Approximate values: calculated results with some random noise added.

Method: approximate r2SCAN+rVV10 with HSE06 band edges; property: band offset VBM(RhF3) − VBM(ZnO); structure: RhF3(01-12) on top of ZnO(10-10); value: about -0.59 eV.
When La2SiO5(010) on top of CdZnTe2(100) [zincblende (110)] is treated with approximate r2SCAN+rVV10 with HSE06 band edges, the band offset VBM(La2SiO5) − VBM(CdZnTe2) is -3.3 eV.
In the case of AlGaAs2(001) [zincblende (100)] on top of NaN3(01-12), the band offset VBM(AlGaAs2) − VBM(NaN3) from approximate r2SCAN+rVV10 with HSE06 band edges is about 2.81 eV.
Evaluating the band offset VBM(Li2Se) − VBM(SiO2) for Li2Se(110) on top of trigonal SiO2(01-11) with approximate r2SCAN+rVV10 with HSE06 band edges gives 3.37 eV.
The short answer is that the approximate r2SCAN+rVV10 with HSE06 band edges band offset VBM(ZrCoBi) − VBM(PbZrO3) for ZrCoBi(100) on top of PbZrO3(001) is about 2.5 eV.
The entry for LiAlGe(110) on top of Zn2SnO4(010) [spinel (110)] records the approximate r2SCAN+rVV10 with HSE06 band edges band offset VBM(LiAlGe) − VBM(Zn2SnO4) as about 3.38 eV.
The approximate r2SCAN+rVV10 with HSE06 band edges result for the band offset VBM(CdGeAs2) − VBM(BeSe) of CdGeAs2(100) on top of BeSe(100) is about 1.48 eV.
Approximate r2SCAN+rVV10 with HSE06 band edges puts the band offset VBM(CdSe) − VBM(Ba2ZrO4) for hexagonal CdSe(10-10) on top of Ba2ZrO4(001) at about 1.1 eV.
Entry for HfS2(0001) on top of CuCl(111)A: approximate r2SCAN+rVV10 with HSE06 band edges band offset VBM(HfS2) − VBM(CuCl) = -0.78 eV.
For ZnGa2O4(100) on top of CdSnAs2(100), the band offset VBM(ZnGa2O4) − VBM(CdSnAs2) expected from approximate r2SCAN+rVV10 with HSE06 band edges is -3.05 eV.
If approximate r2SCAN+rVV10 with HSE06 band edges is used for GaAs(110) on top of RbLaO2(10-14), the resulting band offset VBM(GaAs) − VBM(RbLaO2) is about 0.9 eV.
According to approximate r2SCAN+rVV10 with HSE06 band edges, the band offset VBM(MoSe2) − VBM(WSe2) for MoSe2(0001) on top of WSe2(0001) equals about -0.1 eV.
The band offset VBM(As2Te3) − VBM(BaCu2Se2) that approximate r2SCAN+rVV10 with HSE06 band edges assigns to C2/m As2Te3(001) on Pnma BaCu2Se2(101) is -0.03 eV.
This section concerns P4/nmm Ba2OTe(001) on R-3m GeSb2Te4(0001), whose band offset VBM(Ba2OTe) − VBM(GeSb2Te4) in approximate r2SCAN+rVV10 with HSE06 band edges is about -0.9 eV.
Checked the approximate r2SCAN+rVV10 with HSE06 band edges band offset VBM(TiO2) − VBM(YPtSb) for TiO2(110) [P42/mnm] on top of YPtSb(110) and got about -3.18 eV.
